Output of a DFT surrogate (not calculations)

With ML-r2SCAN, we obtain for Rh4Pt3Sn2AlNb2Y3 (No. 115) an interband ε2 (1 eV) of 26.7.
Calculations on In2VLa9 (P4/mmm) with ML-r2SCAN yield an interband ε2 (1 eV) of 52.9.
Calculations on IrAgCo2Zr2Si2 (No. 115) with ML-r2SCAN yield an interband ε2 (1 eV) of 18.0.
With ML-r2SCAN, we obtain for Ga10AgTi2 (No. 139) an interband ε2 (1 eV) of 52.3.
Calculations on Sn2Al3PtCa3 (No. 189) with ML-r2SCAN yield an interband ε2 (1 eV) of 16.0.
With ML-r2SCAN, we obtain for AgCo2Cr2 (No. 164) an interband ε2 (1 eV) of 41.5.
Calculations on BaRh2Bi (Pnma) with ML-r2SCAN yield an interband ε2 (1 eV) of 29.2.
Calculations on MnLa2CaSr (No. 123) with ML-r2SCAN yield an interband ε2 (1 eV) of 31.7.
With ML-r2SCAN, we obtain for Y10Ni6B7Au3 (No. 124) an interband ε2 (1 eV) of 31.4.
With ML-r2SCAN, we obtain for Al5Ag2Sc (No. 51) an interband ε2 (1 eV) of 44.1.
With ML-r2SCAN, we obtain for Nb3InP (Cmcm) an interband ε2 (1 eV) of 35.0.
With ML-r2SCAN, we obtain for Ca2C (Cmcm) an interband ε2 (1 eV) of 15.0.